| Formula | Space group | Theory | Speed of sound (transverse waves) [km s⁻¹] |
|---|---|---|---|
| SrCaMg2Ge2 | P-3m1 | ML-r2SCAN | 3.06 |